Formula, Space group, System, Functional, Remark, Result
BiGaSe2, C2/c, -, ML-r2SCAN+rVV10, -, Drude plasma energy ħΩ_p 4.29 eV
BaNi(SeO₄)₂, P1, -, ML-DFT (r2SCAN), without LO-TO splitting, maximum zone-center phonon frequency (no LO-TO splitting) 914 cm^-1
In0.8125Al0.125Ga0.0625As/In0.75Al0.25As0.875Sb0.125 on InAs(110), -, -, ML-HSE06 with spin–orbit coupling, this method failed a lab check, valence band lineup (In₀.₈₁₂₅Al₀.₁₂₅Ga₀.₀₆₂₅As measured from In₀.₇₅Al₀.₂₅As₀.₈₇₅Sb₀.₁₂₅) -0.07 eV
amorphous Ge33Se38Al29, -, -, ML-DFT (r2SCAN), a learned potential made the glass, static dielectric constant ε_0 14.5
ErPt2 on SiGe(110), -, -, ML-r2SCAN with HSE06 band edges, this method failed a lab check; 4f levels left out, electron injection barrier 0.72 eV
Sr₀.₈Zr₀.₂O₁.₂/Si stack, -, -, ML-r2SCAN with hybrid band edges, a learned potential made the glass; this method failed a lab check, CBO (Sr₀.₈Zr₀.₂O₁.₂ relative to Si) 1.11 eV
Mn10Fe4SnPb, Pbam, (031) surface, ML-DFT (r2SCAN), -, E_surf 1.39 J/m2
Li3Fe3Sn2, Pn-3m, -, ML-DFT (r2SCAN), -, shear modulus G 36.5 GPa